Machine-learning estimates, not calculations

| Compound | Theory | Work of separation (WoS) [J m-2] |
|---|---|---|
| P42/mnm TiO2(100) on R-3m RbSmSe2(10-14) | estimated r2SCAN+rVV10 | 0.69 |